Machine-learning estimates, not calculations

When a film of orthorhombic Ag3Sn(021) on tetragonal Nb3B2(110) is calculated with estimated r²SCAN+rVV10, the ideal work of separation is 3.08 J/m^2.
When a film of tetragonal Ni2B(110) on cubic PdCu3(110) is calculated with estimated r²SCAN+rVV10, the ideal work of separation is 4.11 J/m^2.
When a film of tetragonal Sr2Nb5O9(001) on monoclinic TiS3(001) is calculated with estimated r²SCAN+rVV10 (remark: this method failed a lab check: work of separation), the ideal work of separation is 1.15 J/m^2.
We ran estimated r²SCAN+rVV10 on Ga(010) on BeAl2O4(100) (olivine structure) (remark: this method failed a lab check: a work of adhesion's change between two substrates) and found that its ideal work of separation is 1.37 J/m^2.
We ran estimated r²SCAN+rVV10 on a film of orthorhombic Pd7Se4(110) on tetragonal CdSiAs2(110) (remark: this method failed a lab check: work of separation) and found that its ideal work of separation is 1.61 J/m^2.
We ran estimated r²SCAN+rVV10 on a film of orthorhombic LaAsTe(001) on tetragonal Ga2AsP(100) [zincblende (110)] and found that its ideal work of separation is 0.64 J/m^2.
We ran estimated r²SCAN+rVV10 on P63/mmc Cd(0001) on Fm-3m LaH2(111) and found that its ideal work of separation is 1.22 J/m^2.
We ran estimated r²SCAN+rVV10 on a film of hexagonal PdTe(10-10) on rhombohedral Bi4Se3(0001) and found that its ideal work of separation is 0.41 J/m^2.
We ran estimated r²SCAN+rVV10 on a film of matlockite-type BaHCl(001) on cubic InAs(110) and found that its ideal work of separation is 0.25 J/m^2.
When a film of face-centered cubic Al(100) on hexagonal CaP(10-10) is calculated with estimated r²SCAN+rVV10 (remark: this method failed a lab check: work of separation), the ideal work of separation is 1.28 J/m^2.
When a film of cubic TmMg(100) on tetragonal AuI(001) is calculated with estimated r²SCAN+rVV10 (remark: this method failed a lab check: work of separation), the ideal work of separation is 2.19 J/m^2.
We ran estimated r²SCAN+rVV10 on a film of FeB-type TiB(001) on cubic LaMg(100) and found that its ideal work of separation is 3.05 J/m^2.